In place of calculations or measurements, all entries below give a machine-learned model's estimate of what the named method would yield. Some random noise has been added.

The value we adopt for the surrogate HSE06 binding energy (positive if they attract) (between neutral defects) of Agᵢ-Cuᵢ in hexagonal La₂O₃ (#164) is 1.4 eV.
Q: What is the surrogate HSE06 association energy (isolated defects minus complex) for neutral defects for a bromine–vacancy defect pair (Br_O–Vac_O) in wurtzite zinc oxide (P6₃mc, No. 186)? A: 0.4 eV.
With exchange and correlation described by surrogate HSE06, the binding energy (cost of moving the two defects far apart, all species neutral) for one Cl atom adsorbed on the sheet as a nearest neighbour of the Ge-on-W substitution in 1L-WS₂ is about 1.5 eV.
This section concerns the Ru-vacancy pair (RuGe–VO) in tetragonal germanium dioxide, whose binding energy (positive if they attract) (between neutral defects) in surrogate HSE06 is about 1.4 eV.
With exchange and correlation described by surrogate HSE06, the association energy for neutral pair from neutral constituents (isolated defects minus complex) for an interstitial Ta atom adjacent to Mn at the Si position (Ta_i–Mn_Si) in hafnon (HfO4Si) is 7.01 eV.
Here the E_bind (positive means attraction) for neutral defects for B on Zn's site next to Br on O's site in wurtzite ZnO (P63mc) is given by surrogate HSE06 as 1.2 eV.
Note that the surrogate HSE06 binding energy (positive if they attract) (between neutral defects) for the Hf_Mo-O_i associate in molybdenite (molybdenum disulfide) (P6_3/mmc, hexagonal) is 0.4 eV.
At the surrogate HSE06 level, the binding energy (positive if they attract) (between neutral defects) for a complex of the boron vacancy and a copper interstitial in h-boron nitride is about 7.35 eV.
Within the surrogate HSE06 approximation, the binding energy (positive if they attract) (between neutral defects) for the V_Ge-Liᵢ associate in rutile germanium oxide takes the value 5.63 eV.
For the nearest-neighbour configuration of an added Ta atom on top of the layer and P on the W sublattice in 1L-WSe₂ (remark: all defects neutral), the surrogate HSE06 defect-defect binding energy is 3.9 eV.
[surrogate HSE06] The binding energy (positive if they attract) (between neutral defects) for the Co-C pair (Co_i–C_In) in zinc-blende indium monophosphide (F-43m) is 2.4 eV.
Surrogate HSE06 puts the binding energy (positive if they attract) (between neutral defects) for a defect pair of a Ru interstitial defect and a Ce-site vacancy in ceria (CeO$_2$) (Fm-3m, No. 225) at about 5.5 eV.
The association energy (energy cost of separating the pair) for neutral defects obtained with surrogate HSE06 for a vacancy of Zr next to Au on Hf's site in HfZrO4 (Pc, an ordered alloy) is 0.6 eV.
The binding energy of the complex (neutral defects, positive = bound) obtained with surrogate HSE06 for the P_{O}-Si_{Al} associate in θ-aluminum oxide (C2/m) is about 3.31 eV.
